These calculated values have been blurred a little, so none is exact

approximate HSE06 gives Hf vacancy in HfO2 in Pca21 (remark: v_Hf(0) can rearrange into a lower defect; the host may rearrange around v_Hf(0); the host may rearrange around v_Hf(-1); v_Hf can rearrange into a lower defect) a transition level below conduction band (0/-1) of 3.97 eV.
approximate r2SCAN gives mobile interstitial P [+3] in rock-salt MgO a migration enthalpy (in all three dimensions) of 1.84 eV.
approximate HSE06 gives B on Si's site next to Cl on C's site in 4H-SiC a complex binding energy, B_Si(-1) + Cl_C(0) → B_Si–Cl_C(-1) of 1.31 eV.
approximate HSE06 gives the H interstitial and the N vacancy side by side in bulk hexagonal BN a binding energy of the neutral pair of 4.42 eV.
approximate HSE06 gives a complex of a Li_Zn substitution and lithium at a zinc site in wurtzite ZnO (remark: a level of Li_Zn(0) may be missing; Li_Zn probably holds its hole too weakly here) a binding energy of the -1 complex of 0 eV.
approximate HSE06 predicts that C substituting for O and the Y-on-Zr substitution on neighbouring sites in monoclinic ZrO2 has a binding energy (positive if they attract) (C_O(+1) + Y_Zr(-1) → C_O–Y_Zr(0)) of 0.39 eV.
approximate HSE06 predicts that B at a Si site paired with a H atom at an interstitial site in quartz (SiO2) in P3221 (remark: B_Si–H_i(-2) is lower with its parts further apart; the host may rearrange around B_Si–H_i(-2)) has a binding energy (positive if they attract) (B_Si(-1) + H_i(-1) → B_Si–H_i(-2)) of -1.4 eV.
approximate HSE06 predicts that substitutional Al on the Ga sublattice next to an As_N substitution in wurtzite GaN in P63mc has an energy released by the reaction Al_Ga(0) + As_N(+1) → Al_Ga–As_N(+1) of -0.09 eV.
approximate HSE06 predicts that Al on Si's site next to Si on Hf's site in hafnon, HfSiO4 (remark: Al_Si–Si_Hf can rearrange into a lower defect) has a binding energy with the Fermi level at mid-gap of 0.42 eV.
approximate HSE06 predicts that Sb(i)^-1 in zinc-blende AlAs (remark: In r2SCAN a form with the displaced host atom further from the guest, or the host further rearranged, lies up to 0.6 eV below the lowest compact form) has an activation energy for migration (in all three dimensions) of 0.21 eV.
approximate r2SCAN gives Au_i(+1) in Al2O3 in R-3c (corundum) a long-range migration barrier (in all three dimensions) of 1.44 eV.
approximate HSE06 predicts that substitutional Zr on the La site next to the Al-on-La substitution in hexagonal La2O3 has a transition level above valence band (+1/-1) of 4.54 eV.
approximate r2SCAN predicts that calcium hopping via vacancies in BeO in P63mc (wurtzite, on Be's site, paired with a vacancy of Be, charge -2) has a hopping barrier for long-range diffusion (within the (0 0 1) plane) of 2.32 eV.
approximate HSE06 predicts that the nearest-neighbour pair of a vacancy on the Zr sublattice and the W_Hf substitutional defect in Hf0.5Zr0.5O2 in hafnia's polar orthorhombic form, with Hf and Zr in alternate (001) planes (remark: v_Zr can rearrange into a lower defect; a level of W_Hf–v_Zr may be missing) has an energy lowering upon pairing, W_Hf(+2) + v_Zr(-4) → W_Hf–v_Zr(-2) of 1.46 eV.
approximate HSE06 predicts that a single O atom replacing N adjacent to an empty N lattice site in wurtzite AlN in P63mc has a location of ε(0/-1) above the valence band edge of 4.35 eV.
approximate HSE06 predicts that Zn on Si's site next to interstitial H in diamond cubic Si in Fd-3m has a complex binding energy for total charge -1 of 1.83 eV.
approximate r2SCAN predicts that Cu_Ni–V_Ni pair in NiSi in Pnma (orthorhombic) has a diffusion barrier (along [0 1 0]) of 2.18 eV.
approximate r2SCAN gives the interstitial P atom in the -1 charge state in WS2 in P63/mmc (bulk 2H) an activation energy for migration (within the (0 0 1) plane) of 2.1 eV.
approximate HSE06 gives a complex of phosphorus on the selenium site and the tungsten vacancy in 2H-WSe2 in P63/mmc (remark: P_Se–v_W can rearrange into a lower defect) a fixed-charge binding energy (q = -2) of -0.12 eV.
approximate HSE06 gives the Mg_Ga-Te_As pair in zinc-blende GaAs a binding energy of the neutral pair of 1.58 eV.
approximate HSE06 gives Se substituting for P beside a P_In substitution in zinc-blende InP in F-43m an equilibrium binding energy at the conduction band's bottom of 0.64 eV.
approximate r2SCAN gives the Zn interstitial, q = +2 in Si2N2O (orthorhombic) an activation energy for migration (along [0 0 1]) of 0.18 eV.
approximate HSE06 predicts that the C_Si-V_Si complex in SiGe, ordered as zinc blende (the real alloy is random) (remark: C_Si–v_Si can rearrange into a lower defect; C_Si(0) can rearrange into a lower defect) has a fixed-charge binding energy for C_Si(0) + v_Si(+1) → C_Si–v_Si(+1) of -0.16 eV.
approximate HSE06 gives a nearest-neighbor pair of an Al_Si substitution and substitutional Al on the Si sublattice in zircon-type ZrSiO4 (remark: Al_Si–Al_Si(+2) can rearrange into a lower defect; the host may rearrange around Al_Si–Al_Si(+2); the host may rearrange around Al_Si–Al_Si(+1)) a +2/+1 level, VBM-referenced of 0.27 eV.
approximate r2SCAN predicts that migration of interstitial C in Ir in Fm-3m (fcc) has a migration barrier (in all three dimensions) of 1.64 eV.
approximate HSE06 predicts that the first-neighbour pair formed by a single Ga atom replacing Sn and the N-on-O substitution in rutile SnO2 in P42/mnm (remark: Ga_Sn–N_O(+4) may not be converged; N_O(+4) may not be converged; the host may rearrange around N_O(+4)) has a binding energy (attraction positive) for Ga_Sn(0) + N_O(+4) → Ga_Sn–N_O(+4) of 4.35 eV.
approximate HSE06 predicts that an Al atom occupying a Ga site paired with Al replacing a Ga atom in InGaZnO4 in P2/m (an ordered alloy) has a binding energy for E_F pinned at the valence band's top of -0.01 eV.
approximate r2SCAN predicts that Co_int carrying total charge +1 in LaAlO3 in R-3c (rhombohedral) (remark: At the highest saddle the closed shell isn't the lowest electronic state; If the spin changes on the way, to 2 unpaired electrons, the barrier in r2SCAN could be as low as 1.99 eV; If the spin changes on the way, to 2 unpaired electrons, the barrier in HSE06 could be as low as 1.74 eV) has a migration barrier (along [1 2 -1]) of 3.41 eV.
approximate r2SCAN gives Mo(Zr) diffusing via V(Zr) in ZrN (rock-salt) (remark: The lowest form has the vacancy as far from the guest as the definition allows, so they may repel, and be kept together only by the definition) an activation energy for migration (in all three dimensions) of 4.29 eV.
approximate HSE06 predicts that the nearest-neighbour pair of a vacancy on the Te sublattice and the H_i defect in zinc-blende ZnTe (remark: the host may rearrange around v_Te–H_i(-1); v_Te–H_i can rearrange into a lower defect; v_Te can rearrange into a lower defect) has a binding energy (positive if they attract) (v_Te(0) + H_i(-1) → v_Te–H_i(-1)) of 2.02 eV.
approximate HSE06 predicts that the C-on-O substitution with F at a site normally held by O as its nearest neighbour in β-Ga2O3 has a transition level above valence band (+1/-1) of 3.73 eV.